This document contains no calculations or measurements, only machine-learned estimates of what each named method would give. Some random noise has been added.

[estimated DFT (r2SCAN)] The interfacial work of separation (both surfaces relaxed, impurity retained by the one that binds it more strongly) for the TiN(001)/MoSi2(001) (molybdenum disilicide type) junction incorporating 7.3 H atoms per square nanometre (remark: not checked against measurements) is 1.03 J/m^2.
Going by estimated DFT (r2SCAN), the relaxed adhesion energy (work per area to split the interface, minimized over which surface keeps the impurity) for an overlayer of CuAu(101) on Ti-terminated TiB2(0001) (aluminium diboride type) with 1.2e15 C atoms per square centimetre at the buried interface (remark: not checked against measurements) should be 1.6 J/m^2.
Note on the Pb(111)/MgO(110) (rock salt type) interface after the addition of an amount of N equivalent to 0.71 ML (remark: this method failed a lab check: a work of adhesion's change between two substrates): film-substrate work of separation (including relaxation, with the impurity remaining on the surface where it is more stable) with estimated r2SCAN+rVV10 is 0.61 J/m^2.
The estimated DFT (r2SCAN) functional places the relaxed adhesion energy (work per area to split the interface, minimized over which surface keeps the impurity) for the NiAl(110)/WSi-terminated W5Si3(110) (W5Si3 type) interface after the addition of 5.2 S atoms per square nanometre (remark: not checked against measurements) at 0.75 J/m^2.
Note on Pt(001) deposited over 1.9e14 F atoms per square centimetre on SiO2(111) (α-cristobalite structure) (remark: this method failed a lab check: a work of adhesion's change between two substrates): work of adhesion (energy per area to part the interface into relaxed surfaces, leaving the impurity where the energy is lower) with estimated r2SCAN+rVV10 is 0.78 J/m^2.
The table lists the estimated r2SCAN+rVV10 film-substrate work of separation (including relaxation, with the impurity remaining on the surface where it is more stable) for Sb(0001) on AlN(11-20) (wurtzite type) with Cl at 1.14 monolayer coverage between them (remark: this method failed its lab check) as 0.6 J/m^2.
